Surrogate-model predictions for possibly hypothetical materials (not calculations)

- monoclinic SnB (C2/m), migration of the B interstitial, path: the easiest: ML-r2SCAN+rVV10 on a learned potential's paths migration barrier 0.79 eV
- monoclinic Hf2Rb3P5S18 (Cc): ML-r2SCAN+rVV10 mean electron mass 3.7 m_e